| Compound | Space group | Theory | Remark | top zone-centre optical mode [cm-1] |
|---|---|---|---|---|
| YCo5 | Cmcm | ML-DFT (r2SCAN) | without LO-TO splitting | 319 |
| CdBiTaO5 | P21 | ML-r²SCANh | without LO-TO splitting | 861 |
| orthorhombic BiClO₃Te | Pnma, no. 62 | ML-DFT (r2SCAN) | without LO-TO splitting | 766 |
| hexagonal BaMgN₃P | P6̄2c, no. 190 | ML-DFT (r2SCAN) | without LO-TO splitting | 1021 |
| triclinic La₂Na₂Ni₂O₁₁TeZn₂ | P1̄, no. 2 | ML-r²SCAN+U | without LO-TO splitting | 694 |
| monoclinic K₃O₆SbSr₂ | C2/m, no. 12 | ML-PBEsol+U | without LO-TO splitting | 531 |
| KYPdS2O | P-4m2 | ML-DFT (r2SCAN) | without LO-TO splitting | 542 |
| Na3Sr2TaO6 | C2/m | ML-DFT (r2SCAN) | without LO-TO splitting | 657 |
| SrGeV2O8 | P-3 | ML-DFT (r2SCAN) | without LO-TO splitting | 993 |
| rhombohedral O₆Pb₂SrTe | R3, no. 146 | ML-hybrid DFT (HSE06) | without LO-TO splitting | 731 |
| CuInGeS4 | I-4 | ML-DFT (r2SCAN) | without LO-TO splitting | 377 |
| monoclinic C₉H₅BrO₂ | P2₁, no. 4 | ML-r²SCAN+rVV10 | without LO-TO splitting | 3051 |
| Ca2Nb3Tl3W3O20 | I-4 | ML-DFT (r2SCAN) | without LO-TO splitting | 945 |
| EuTaS4 | P-4 | ML-DFT (r2SCAN) | without LO-TO splitting | 431 |
| orthorhombic HfO₆SnZr | Pna2₁, no. 33 | ML-r²SCAN+rVV10 | without LO-TO splitting | 775 |
| monoclinic H₁₂IrN₈O₂Pb₆ | C2/c, no. 15 | ML-r²SCAN+rVV10 | without LO-TO splitting | 3664 |
| orthorhombic Cr₂F₂GeO₄ | Pnma, no. 62 | ML-DFT (r2SCAN) | without LO-TO splitting | 836 |
| monoclinic As₃KSe₇ | C2/m, no. 12 | ML-DFT (r2SCAN) | without LO-TO splitting | 290 |
| BiNbO4 | Pnc2 | ML-DFT (r2SCAN) | without LO-TO splitting | 819 |
| tetragonal F₆Li₂Ru | P4₂/mnm, no. 136 | ML-DFT (r2SCAN) | without LO-TO splitting | 653 |
| monoclinic F₁₅Hg₃K₃Ti | C2/m, no. 12 | ML-r²SCAN+U | without LO-TO splitting | 602 |
| orthorhombic BiCsGe | C222₁, no. 20 | ML-DFT (r2SCAN) | without LO-TO splitting | 223 |
| trigonal CaO₆OsRa | P312, no. 149 | ML-DFT (r2SCAN) | without LO-TO splitting | 779 |
| double perovskite NbO₆ScSr₂ | P2₁/c, no. 14 | ML-DFT (r2SCAN) | without LO-TO splitting | 821 |
| rhombohedral AlO₁₀P₂V₂ | R3̄m, no. 166 | ML-r²SCAN+U | without LO-TO splitting | 1195 |
| MnHg4S5 | I4132 | ML-r²SCAN+rVV10 | without LO-TO splitting | 310 |
| monoclinic CoF₃ | C2/c, no. 15 | ML-r²SCAN+U | without LO-TO splitting | 624 |
| RbClO4 | I41/a | ML-DFT (r2SCAN) | without LO-TO splitting | 1147 |
| triclinic Ba₃Ga₃N₅ | P1̄, no. 2 | ML-DFT (r2SCAN) | without LO-TO splitting | 666 |
| orthorhombic CaN₄WZn₂ | Pmn2₁, no. 31 | ML-DFT (r2SCAN) | without LO-TO splitting | 906 |
| cubic Na₂Se | Fm3̄m, no. 225 | ML-r²SCAN+rVV10 | without LO-TO splitting | 183 |
| Fr2ZnS2 | Ibam | ML-r²SCAN+rVV10 | without LO-TO splitting | 290 |